Estimates for ideal, clean interfaces

Formula  Method  Remark  Interfacial work of separation [J/m2]
C2/m CuAl(001) on Pnma NdScO3(001)  ML-r²SCAN+rVV10  this method failed a lab check: work of separation  1.67
Pnma GeSe(100) on P42/mnm FeF2(101)  ML-r²SCAN+rVV10  -  0.47
Pt3Si (11-1) grown on NdSF (001)  ML-r²SCAN+rVV10  this method failed a lab check: work of separation  1.31
TiN (001) in contact with Si3N4 (10−10) (α-silicon nitride structure)  ML-r²SCAN+rVV10  this method failed its lab check  1.67
BiAlO3 (11-20) grown on BaCu2Se2 (001)  ML-r²SCAN+rVV10  -  1.06
Fm-3m DyH2(111) on P63/mmc MnTe(0001)  ML-r²SCAN+rVV10  this method failed a lab check: work of separation  0.91
SrNb2O6 (010) grown on ZrCoBi (110)  ML-r²SCAN+rVV10  -  1.49
P213 RhSi(100) on Cmcm HfGe2(010)  ML-r²SCAN+rVV10  -  2.76
YbHg (111) grown on NdAlO3 (0001)  ML-r²SCAN+rVV10  this method failed a lab check: work of separation  1.55
NaF (100) grown on CaTiO3 (001)  ML-r²SCAN+rVV10  -  0.46
TiB2 (10-12) grown on Ba3P4 (110)  ML-r²SCAN+rVV10  this method failed a lab check: work of separation  2.33
Os (10-11) grown on ZrN (100)  ML-r²SCAN+rVV10  -  3.54